Estimated by a model fitted to DFT

| Crystal | Method | Interface separation energy [J m-2] |
|---|---|---|
| YRh₂(110)/TiRe(110) | estimated r²SCAN+rVV10 | 4.62 |